Surrogate-model predictions (not first-principles results):

Calculations on dicopper antimonide (Cu₂Sb) in #12 with ML-r²SCAN+rVV10 yield a free-carrier plasma frequency of 6.33 eV.
With ML-r²SCAN, we obtain for Mn₄Co₈GaSi₃ in #166 a free-carrier plasma frequency of 3.65 eV.
Calculations on Si11Ir3Au2 in Im-3m with ML-r²SCAN yield a free-carrier plasma frequency of 2.96 eV.
With ML-r²SCAN, we obtain for Y₁₂Zn₃Ir₂PtN₂ in #146 a free-carrier plasma frequency of 1.48 eV.
With ML-r²SCAN, we obtain for CoSn₃ in #11 a free-carrier plasma frequency of 3.59 eV.
Calculations on SrRhBi₂ in #63 with ML-r²SCAN+rVV10 yield a free-carrier plasma frequency of 3.53 eV.
Calculations on WTaS₄ in #10 with ML-r²SCAN+rVV10 yield a free-carrier plasma frequency of 3.06 eV.
Calculations on Cr₄AsNSe₂ in #10 with ML-r²SCAN+rVV10 yield a free-carrier plasma frequency of 2.10 eV.